The following values are all machine-learning estimates of the named functional's results, rather than calculations or measurements. Some random noise has been added.

Result for Os(0001)/TiO₂(100) (rutile structure) with 1.3e15 atoms/cm² of H between film and substrate (remark: this method failed a lab check: a work of adhesion's change between two substrates), ML-predicted r²SCAN+rVV10 level, work of separation (relaxed separated slabs minus the joined interface, per unit area, with the impurity on its preferred side): 0.43 J/m^2.
Modelling Mg(0001) on NbC(001) (rock salt structure) with B at a dose of 6.4e14 cm^-2 where the two meet (remark: this method has passed no lab check, and failed one on pairs that react) with ML-predicted r²SCAN+rVV10, one finds that the work of separation (relaxed separated slabs minus the joined interface, per unit area, with the impurity on its preferred side) is 1.9 J/m^2.
Applied to a film of TiN(001) on B-ended MgB₂(0001) (aluminium diboride structure) with C at an areal density of 2.0 nm^-2 at the interface (remark: not checked against measurements), ML-predicted r²SCAN gives the relaxed interfacial work of separation as 1.1 J/m^2.
The ML-predicted r²SCAN+rVV10 relaxed work of adhesion for Ir(111) on TiN(110) (rock salt structure) with 2.4e14 atoms/cm² of Zr where the two meet (remark: this method has passed no lab check, and failed one on pairs that react) is 3.4 J/m^2.
ML-predicted r²SCAN+rVV10 | HfO₂(100) (polar orthorhombic hafnia structure) coated with In(101), with Ti at a dose of 1.1e15 cm^-2 at the boundary (remark: this method failed a lab check: a work of adhesion's change between two substrates) | relaxed adhesion energy (work per area to split the interface, minimized over which surface keeps the impurity) | 2.0 J/m^2
The ML-predicted r²SCAN number for the work of separation after relaxation of Pb(111) deposited over Cl at a dose of 3.9e14 cm^-2 on HfGeO₄(112) (scheelite structure) (remark: not checked against measurements) is 1.0 J/m^2.
In the ML-predicted r²SCAN description of W(110)/Co-ended CoSi(111) (FeSi structure) with O at 6.0 atoms per nm² between film and substrate (remark: not checked against measurements), the relaxed interfacial work of separation is 1.8 J/m^2.
ML-predicted r²SCAN+rVV10 relaxed film-substrate work of separation for an overlayer of Au(001) on Ni₂B(112) (CuAl2 structure) with 9.4e14 atoms/cm² of Cl at the buried interface (remark: this method has passed no lab check, and failed one on pairs that react): 0.8 J/m^2.
The entry for Ag(111) deposited over 1.1e15 H atoms per square centimetre on Mo₅Si₃(101) (W5Si3 structure) (remark: not checked against measurements) records the ML-predicted r²SCAN relaxed separation energy per unit area as 1.2 J/m^2.
For the Nb(110)-on-LiYF₄(101) (scheelite structure) interface carrying 1.1e15 atoms/cm² of H (remark: this method failed a lab check: a work of adhesion's change between two substrates), the ML-predicted r²SCAN+rVV10 relaxed separation work (lower of the values for leaving the impurity on the film or on the substrate) is about 0.6 J/m^2.
The table lists the ML-predicted r²SCAN work of adhesion (energy per area to part the interface into relaxed surfaces, leaving the impurity where the energy is lower) for Mo(110) bonded to V-ended V₃Si(001) (A15 structure) with 5.7e14 atoms/cm² of H in between (remark: not checked against measurements) as 3.5 J/m^2.
Going by ML-predicted r²SCAN, the work of separation after relaxation for ZrSiO₄(100) (zircon structure) covered first with O at a coverage of 1/2 ML and then with Sn(100) (remark: not checked against measurements) should be 1.0 J/m^2.
Applied to Ca(111) deposited over 3.9 atoms/nm² of Cl on N-ended Ta₂N(112̄1) (ε-Fe2N structure) (remark: not checked against measurements), ML-predicted r²SCAN gives the relaxed work of adhesion as 1.24 J/m^2.
ML-predicted r²SCAN puts the impurity-modified work of separation for TiSi(210) (FeB structure) covered first with S at an areal density of 8.9 nm^-2 and then with Bi(0001) (remark: not checked against measurements) at about 0.2 J/m^2.
For Ta-ended Ta₂AlC(0001) (211 MAX structure) coated with TiN(001), with 9.2 atoms of C per square nanometre at the boundary (remark: this method has passed no lab check, and failed one on pairs that react), the relaxed adhesion energy (work per area to split the interface, minimized over which surface keeps the impurity) expected from ML-predicted r²SCAN+rVV10 is about 1.9 J/m^2.
We consider the RuAl(110)/TaB(111) (CrB structure) junction incorporating F at a dose of 3.9e14 cm^-2 (remark: this method has passed no lab check, and failed one on pairs that react), for which the ML-predicted r²SCAN+rVV10 relaxed film-substrate work of separation is 2.3 J/m^2.
Based on ML-predicted r²SCAN, the relaxed adhesion energy (work per area to split the interface, minimized over which surface keeps the impurity) for Os(0001) on VB(111) (CrB structure) with a sheet density of 8.6e14 B atoms per cm² where the two meet (remark: not checked against measurements) is estimated at 5.0 J/m^2.
What does ML-predicted r²SCAN give for the work of adhesion (energy per area to part the interface into relaxed surfaces, leaving the impurity where the energy is lower) of the Sr(111)-on-Al-ended Ti₂AlC(0001) (211 MAX structure) interface carrying an amount of P equivalent to 1.86 ML (remark: not checked against measurements)? 1.2 J/m^2.
